Estimated by a model fitted to DFT

Within estimated r2SCAN+rVV10, Al-terminated Ta2AlC(0001) with a lanthanum(001) overlayer (remark: this method has passed no lab check, and failed one on pairs that react) is found to have a W_sep of 2.3 J/m².

Within estimated r2SCAN+rVV10, yttrium monosilicide (001) [Cmcm] with a titanium aluminide (101) [P4/mmm] overlayer is found to have a W_sep of 2.2 J/m².

Within estimated r2SCAN+rVV10, sodium arsenide (10-10) [P63/mmc] with an aluminum tetraoxycarbide (110) [Cmc21] overlayer is found to have a W_sep of 1.5 J/m².

Ta(110) on B-ended ZrB2(0001) (aluminium diboride structure) was studied in estimated r2SCAN+rVV10 (remark: this method has passed no lab check, and failed one on pairs that react), where its W_sep equals 7.5 J/m².

Within estimated r2SCAN+rVV10, magnesium oxide (100) [Fm-3m] with a lanthanum oxyfluoride (001) [P4/nmm] overlayer is found to have a W_sep of 0.9 J/m².

Within estimated r2SCAN+rVV10, lead zirconate (001) [Pbam] with a niobium nitride (10-10) [P-6m2] overlayer (remark: this method failed a lab check: work of separation) is found to have a W_sep of 1.9 J/m².

Within estimated r2SCAN+rVV10, In(101) on PtSi(111) (MnP structure) (remark: this method has passed no lab check, and failed one on pairs that react) is found to have a W_sep of 1.7 J/m².

Within estimated r2SCAN+rVV10, dirhodium phosphide (110) [Fm-3m] with a niobium monoxide (100) [Pm-3m] overlayer is found to have a W_sep of 3.6 J/m².

Fd-3m LuIr2(111) on P4/mbm Ta3B2(111) was studied in estimated r2SCAN+rVV10, where its W_sep equals 5.4 J/m².

I4/m Ti5Se4(100) on P63/mmc RhTe(10-10) was studied in estimated r2SCAN+rVV10, where its W_sep equals 0.6 J/m².

gallium phosphide (110) [F-43m] with a rubidium oxide (110) [Fm-3m] overlayer was studied in estimated r2SCAN+rVV10, where its W_sep equals 0.6 J/m².

Ba3As2O8(01-12) [R-3m] with a Ba3Nb2O8(01-12) [R-3m] overlayer was studied in estimated r2SCAN+rVV10, where its W_sep equals 1.7 J/m².